Surrogate-model predictions

an YZn(100) [Pm-3m]/Fe2O3(10-11) [R-3c] stack was studied in estimated r²SCAN+rVV10 (remark: this method failed a lab check: work of separation), where its W_sep equals 3.86 J/m².
a Mo3B2(201) [P4/mbm]/MoSi2(101) [I4/mmm] stack was studied in estimated r²SCAN+rVV10, where its W_sep equals 3.75 J/m².